Approximate values from a learned model for materials that may not exist.

According to an ML model of a dielectric-dependent hybrid+SOC, a Ca0.5Pb0.5Zr0.75Sn0.25O3/CaSnO3 heterostructure on a (001) AgNbO3 substrate (remark: this method failed a lab check) has a conduction band offset (CaSnO3 relative to Ca0.5Pb0.5Zr0.75Sn0.25O3) of -1.2 eV.
At the ML model of a dielectric-dependent hybrid+SOC level, a SrSn0.25Ti0.75O3/KTaO3 heterostructure on a (001) NaTaO3 substrate (remark: this method failed a lab check) shows a conduction band offset (KTaO3 relative to SrSn0.25Ti0.75O3) of -0.2 eV.
At the ML model of a dielectric-dependent hybrid+SOC level, a SrHfO3/NaTa0.75Nb0.25O3 heterostructure on a (001) SrTiO3 substrate (remark: this method failed a lab check) shows a conduction band offset (NaTa0.75Nb0.25O3 relative to SrHfO3) of -2.2 eV.
According to an ML model of a dielectric-dependent hybrid+SOC, a β-Al0.25Ga1.75O3/β-Al0.5In0.5GaO3 heterostructure on a (010) β-Ga2O3 substrate (remark: this method failed a lab check) has a conduction band offset (β-Al0.5In0.5GaO3 relative to β-Al0.25Ga1.75O3) of -0.4 eV.
At the ML model of a dielectric-dependent hybrid+SOC level, a Ba0.5Sr0.5Ti0.5Ge0.5O3/NaSbO3 heterostructure on a (001) LaInO3 substrate (remark: this method failed a lab check) shows a conduction band offset (NaSbO3 relative to Ba0.5Sr0.5Ti0.5Ge0.5O3) of -2.1 eV.
At the ML model of a dielectric-dependent hybrid+SOC level, a β-Al0.25Ga1.75O3/β-Ga2O3 heterostructure on a (010) β-Ga2O3 substrate (remark: this method failed a lab check) shows a conduction band offset (β-Ga2O3 relative to β-Al0.25Ga1.75O3) of -0.2 eV.
At the ML model of a dielectric-dependent hybrid+SOC level, a Ca0.5Pb0.5HfO3/BaSn0.5Ti0.5O3 heterostructure on a (001) Ba0.5Pb0.5TiO3 substrate (remark: this method failed a lab check) shows a conduction band offset (BaSn0.5Ti0.5O3 relative to Ca0.5Pb0.5HfO3) of -0.7 eV.
According to an ML model of a dielectric-dependent hybrid+SOC, a Sr0.5Pb0.5SnO3/KTaO3 heterostructure on a (001) SrSnO3 substrate (remark: this method failed a lab check) has a conduction band offset (KTaO3 relative to Sr0.5Pb0.5SnO3) of -0.1 eV.
According to an ML model of a dielectric-dependent hybrid+SOC, a β-In0.25Ga1.75O3/β-Al1.5In0.5O3 heterostructure on a (001) β-Al0.25Ga1.75O3 substrate (remark: this method failed a lab check) has a conduction band offset (β-Al1.5In0.5O3 relative to β-In0.25Ga1.75O3) of 1.0 eV.
At the ML model of a dielectric-dependent hybrid+SOC level, a Ba0.5Ca0.5HfO3/BaTiO3 heterostructure on a (001) LaScO3 substrate (remark: this method failed a lab check) shows a conduction band offset (BaTiO3 relative to Ba0.5Ca0.5HfO3) of -2.1 eV.
At the ML model of a dielectric-dependent hybrid+SOC level, a β-Al0.5In0.5GaO3/β-Al1.25Ga0.75O3 heterostructure on a (−201) β-AlIn0.25Ga0.75O3 substrate (remark: this method failed a lab check) shows a conduction band offset (β-Al1.25Ga0.75O3 relative to β-Al0.5In0.5GaO3) of 1.0 eV.
According to an ML model of a dielectric-dependent hybrid+SOC, a β-Al0.75Ga1.25O3/β-Al1.5In0.25Ga0.25O3 heterostructure on a (010) β-Al0.25Ga1.75O3 substrate (remark: this method failed a lab check) has a conduction band offset (β-Al1.5In0.25Ga0.25O3 relative to β-Al0.75Ga1.25O3) of 0.2 eV.
At the ML model of a dielectric-dependent hybrid+SOC level, a Sr0.5Pb0.5SnO3/LaAl0.5Y0.5O3 heterostructure on a (001) Ba0.5Pb0.5TiO3 substrate (remark: this method failed a lab check) shows a conduction band offset (LaAl0.5Y0.5O3 relative to Sr0.5Pb0.5SnO3) of 2.9 eV.
According to an ML model of a dielectric-dependent hybrid+SOC, a Ba0.5Sr0.5ZrO3/SrHfO3 heterostructure on a (001) BiIn0.5Y0.5O3 substrate (remark: this method failed a lab check) has a conduction band offset (SrHfO3 relative to Ba0.5Sr0.5ZrO3) of 0.8 eV.
At the ML model of a dielectric-dependent hybrid+SOC level, a PbTiO3/K0.5Na0.5SbO3 heterostructure on a (001) K0.5Ag0.5Ta0.75Sb0.25O3 substrate (remark: this method failed a lab check) shows a conduction band offset (K0.5Na0.5SbO3 relative to PbTiO3) of -2.0 eV.
According to an ML model of a dielectric-dependent hybrid+SOC, a La0.5Bi0.5Ga0.5In0.5O3/Sr0.5Pb0.5SnO3 heterostructure on a (001) BaSnO3 substrate (remark: this method failed a lab check) has a conduction band offset (Sr0.5Pb0.5SnO3 relative to La0.5Bi0.5Ga0.5In0.5O3) of -0.9 eV.
At the ML model of a dielectric-dependent hybrid+SOC level, a LaAl0.5In0.5O3/NaTa0.75Nb0.25O3 heterostructure on a (001) SrTiO3 substrate (remark: this method failed a lab check) shows a conduction band offset (NaTa0.75Nb0.25O3 relative to LaAl0.5In0.5O3) of -2.5 eV.
According to an ML model of a dielectric-dependent hybrid+SOC, a KNbO3/KTa0.75Nb0.25O3 heterostructure on a (001) SrHf0.25Sn0.75O3 substrate (remark: this method failed a lab check) has a conduction band offset (KTa0.75Nb0.25O3 relative to KNbO3) of 0.4 eV.
At the ML model of a dielectric-dependent hybrid+SOC level, a β-Al1.5In0.25Ga0.25O3/β-Al0.75Ga1.25O3 heterostructure on a (010) β-AlIn0.25Ga0.75O3 substrate (remark: this method failed a lab check) shows a conduction band offset (β-Al0.75Ga1.25O3 relative to β-Al1.5In0.25Ga0.25O3) of -0.2 eV.
According to an ML model of a dielectric-dependent hybrid+SOC, a PbSn0.75Ti0.25O3/PbHf0.75Sn0.25O3 heterostructure on a (001) PbHfO3 substrate (remark: this method failed a lab check) has a conduction band offset (PbHf0.75Sn0.25O3 relative to PbSn0.75Ti0.25O3) of 0.3 eV.
At the ML model of a dielectric-dependent hybrid+SOC level, SrTiO3/KNb0.25Sb0.75O3 on KTaO3(001) (remark: this method failed a lab check) shows a conduction band offset (KNb0.25Sb0.75O3 relative to SrTiO3) of -1.1 eV.
According to an ML model of a dielectric-dependent hybrid+SOC, a LaScO3/SrZr0.75Sn0.25O3 heterostructure on a (001) SrTiO3 substrate (remark: this method failed a lab check) has a conduction band offset (SrZr0.75Sn0.25O3 relative to LaScO3) of -0.5 eV.
At the ML model of a dielectric-dependent hybrid+SOC level, a Na0.5Ag0.5TaO3/AgNb0.75Sb0.25O3 heterostructure on a (001) PbTiO3 substrate (remark: this method failed a lab check) shows a conduction band offset (AgNb0.75Sb0.25O3 relative to Na0.5Ag0.5TaO3) of -0.8 eV.
According to an ML model of a dielectric-dependent hybrid+SOC, a β-In0.5Ga1.5O3/β-Al0.5In0.5GaO3 heterostructure on a (010) β-Al0.75Ga1.25O3 substrate (remark: this method failed a lab check) has a conduction band offset (β-Al0.5In0.5GaO3 relative to β-In0.5Ga1.5O3) of 0.4 eV.